formula & symmetry & theory & result \\
\hline
Ag9Al7GaMg4 & Cmmm & ML-DFT-r2SCAN & N(E_F) 0.28 per eV per atom \\
AsCaNi2W & P4/nmm & ML-DFT-r2SCAN & free-carrier plasma energy without interband screening 3.2 eV \\
LaPtAl2 & Cmcm & ML-DFT-r2SCAN & vibrational free energy at 298 K -23 meV/atom \\
Ni8Ag & P-1 & ML-r2SCAN+rVV10 & abs(P(E_F)) 74 % \\